Surrogate-model predictions

According to ML-estimated r²SCAN+rVV10, a praseodymium hexaboride (111) [Pm-3m]/indium fluoride (0001) [R-3c] stack (remark: this method failed a lab check: work of separation) has an ideal work of separation of 0.88 J m⁻².
According to ML-estimated r²SCAN+rVV10, Pnma LaFeO3(100) on Fd-3m ZnAl2O4(110) has an ideal work of separation of 3.09 J m⁻².
According to ML-estimated r²SCAN+rVV10, a dysprosium dihydride (111) [Fm-3m]/strontium orthovanadate (0001) [R-3m] stack (remark: this method failed a lab check: work of separation) has an ideal work of separation of 0.63 J m⁻².
According to ML-estimated r²SCAN+rVV10, a tantalum nitride (100) [Fm-3m]/HoNiSb (110) [F-43m] stack (remark: this method failed a lab check: work of separation) has an ideal work of separation of 1.84 J m⁻².
At the ML-estimated r²SCAN+rVV10 level, an YbHg (100) [Pm-3m]/germanium (111) [Fd-3m] stack (remark: this method failed a lab check: work of separation) shows an ideal work of separation of 2.71 J m⁻².
At the ML-estimated r²SCAN+rVV10 level, P63/mmc Ta4AlC3(0001) on P6/mmm ThIr5(10-10) shows an ideal work of separation of 5.49 J m⁻².
At the ML-estimated r²SCAN+rVV10 level, a copper (111) [Fm-3m]/ThIr5 (0001) [P6/mmm] stack shows an ideal work of separation of 4.14 J m⁻².
At the ML-estimated r²SCAN+rVV10 level, a molybdenum dioxide (010) [P2_1/c]/ZrIr3 (111) [Pm-3m] stack shows an ideal work of separation of 2.77 J m⁻².
At the ML-estimated r²SCAN+rVV10 level, a praseodymium (0001) [P6_3/mmc]/potassium phosphide (10-10) [P6_3/mmc] stack (remark: this method failed a lab check: work of separation) shows an ideal work of separation of 0.57 J m⁻².
At the ML-estimated r²SCAN+rVV10 level, a ditantalum nitride (0001) [P-31m]/iridium (100) [Fm-3m] stack shows an ideal work of separation of 7.56 J m⁻².
At the ML-estimated r²SCAN+rVV10 level, a Ba3P4 (110) [Fdd2]/silver aluminum selenide (101) [I-42d] stack shows an ideal work of separation of 0.87 J m⁻².
At the ML-estimated r²SCAN+rVV10 level, a Pt3Si (11-1) [C2/m]/germanium dioxide (10-10) [P3_121] stack (remark: this method failed a lab check: work of separation) shows an ideal work of separation of 2.71 J m⁻².
According to ML-estimated r²SCAN+rVV10, Im-3m Fe(110) on Cmcm BaCu4S3(021) (remark: this method failed a lab check: work of separation) has an ideal work of separation of 2.24 J m⁻².
At the ML-estimated r²SCAN+rVV10 level, I4/mcm Ir3Si(001) on Pnma Sb2S3(100) (remark: this method failed a lab check: work of separation) shows an ideal work of separation of 2.17 J m⁻².
At the ML-estimated r²SCAN+rVV10 level, a Pd3B (110) [Pnma]/barium zirconate (100) [Pm-3m] stack (remark: this method failed a lab check: work of separation) shows an ideal work of separation of 1.29 J m⁻².
At the ML-estimated r²SCAN+rVV10 level, R-3m Ti5Al2C3(0001) on P-31m SrSb2O6(10-12) (remark: this method failed a lab check: work of separation) shows an ideal work of separation of 4.6 J m⁻².
According to ML-estimated r²SCAN+rVV10, an indium monotelluride (110) [Fm-3m]/lanthanum gallate (100) [Pnma] stack (remark: this method failed a lab check: work of separation) has an ideal work of separation of 0.64 J m⁻².
At the ML-estimated r²SCAN+rVV10 level, Fm-3m ZrB12(100) on P4/mmm CoPt(100) shows an ideal work of separation of 4.87 J m⁻².
At the ML-estimated r²SCAN+rVV10 level, a Cu15Si4 (110) [I-43d]/CoGa (110) [Pm-3m] stack shows an ideal work of separation of 3.01 J m⁻².
At the ML-estimated r²SCAN+rVV10 level, Fm-3m NdSb(100) on P-3m1 NiTe2(0001) shows an ideal work of separation of 0.83 J m⁻².
At the ML-estimated r²SCAN+rVV10 level, a niobium monoboride (010) [Cmcm]/ZnPtF6 (01-12) [R-3] stack (remark: this method failed a lab check: work of separation) shows an ideal work of separation of 4.83 J m⁻².
At the ML-estimated r²SCAN+rVV10 level, P-6m2 TaN(10-10) on F-43m TmNiSb(100) (remark: this method failed a lab check: work of separation) shows an ideal work of separation of 1.92 J m⁻².
According to ML-estimated r²SCAN+rVV10, V-terminated vanadium aluminum carbide (0001) with a Pt3Sn (111) overlayer (remark: this method has passed no lab check, and failed one on pairs that react) has an ideal work of separation of 4.92 J m⁻².
According to ML-estimated r²SCAN+rVV10, an yttrium phosphide (100) [Fm-3m]/TmIn3 (100) [Pm-3m] stack has an ideal work of separation of 1.27 J m⁻².
According to ML-estimated r²SCAN+rVV10, a gold (100) [Fm-3m]/zirconium monosulfide (001) [P4/nmm] stack has an ideal work of separation of 1.08 J m⁻².
According to ML-estimated r²SCAN+rVV10, a titanium (0001) [P6_3/mmc]/cesium bromide (100) [Pm-3m] stack (remark: this method failed a lab check: work of separation) has an ideal work of separation of 0.73 J m⁻².
At the ML-estimated r²SCAN+rVV10 level, P4/mmm BaNb4O6(001) on C2/m TiO(20-1) shows an ideal work of separation of 2.65 J m⁻².
At the ML-estimated r²SCAN+rVV10 level, a tantalum dioxide (101) [P4_2/mnm]/MgBe2N2 (0001) [P-3m1] stack (remark: this method failed a lab check: work of separation) shows an ideal work of separation of 1.31 J m⁻².
At the ML-estimated r²SCAN+rVV10 level, an yttrium disilicide (11-20) [P6/mmm]/copper(I) bromide (110) [F-43m] stack (remark: this method failed a lab check: work of separation) shows an ideal work of separation of 1 J m⁻².
According to ML-estimated r²SCAN+rVV10, a niobium arsenide (103) [I4_1md]/yttrium tetraboride (100) [P4/mbm] stack has an ideal work of separation of 1.99 J m⁻².
At the ML-estimated r²SCAN+rVV10 level, an iron monoboride (110) [Pnma]/barium zinc oxysulfide (010) [Cmcm] stack (remark: this method failed a lab check: work of separation) shows an ideal work of separation of 0.86 J m⁻².
According to ML-estimated r²SCAN+rVV10, a Zr5Al3C (10-10) [P6_3/mcm]/RbLuO2 (0001) [R-3m] stack (remark: this method failed a lab check: work of separation) has an ideal work of separation of 0.44 J m⁻².